Estimates, from a fitted model

For each compound: ML-estimated heat of formation [eV/atom]; ML-estimated thermal conductivity [W/(cm K)]
orthorhombic AlH$_{3}$NBr$_{3}$ (Pbca), -0.95 0.0108
monoclinic Zr$_{3}$O$_{5}$ (C2/m), -3.52 0.0499
NdIr, -0.61 0.229
cubic ClOs (Pm$\bar{3}$m), -0.08 0.242
scandium bromide, -1.99 0.0170
ZnWTe$_{4}$, -0.19 0.0157
NbIn$_{1.8}$Ga$_{0.2}$, -0.12 0.086
KBrO2, -0.82 0.0153
Ca$_{2}$O, -2.14 0.78
cadmium monochloride, -0.98 0.0127
Cd2Ge, 0.01 0.121
tetragonal Fe$_{0.04}$Sb$_{1.95}$Zr$_{0.96}$ (P4/nmm), -0.67 0.067
HgFeGeO$_{4}$F, -1.63 0.0246
erbium trihydride, -0.62 0.067
SnAu$_{2}$, -0.12 0.276
BaCa$_{2}$MoO$_{6}$, -2.90 0.0193
Mg$_{3}$Cu$_{7}$, -0.10 1.27
FeH$_{4}$Br$_{2}$S$_{2}$, -0.48 0.0172
cesium tellurate, -1.65 0.0121
Zn$_{4}$O$_{5}$, -1.61 0.127
CuSbSe (Pnma), -0.17 0.0255
ZrBe$_{2}$, -0.28 0.377
Cu$_{10}$Ge$_{16}$(Bi$_{2}$O$_{17}$)$_{3}$, -1.52 0.0305
Cu3Mg2, -0.09 1.15
ZnIn3AgF12, -2.52 0.0173
TbSCl (R-3m), -2.49 0.0211
Cu$_{2}$SbS$_{4}$, -0.28 0.0159
cubic Cd$_{24}$Y$_{5}$ (I$\bar{4}$3m), -0.26 0.307
ZrGa1.57In1.43, -0.47 0.378
Bi0.93Sb0.07, 0.01 0.078
Mo0.9S0.1Te2, -0.31 0.074
Ag$_{2}$P, 0.02 0.128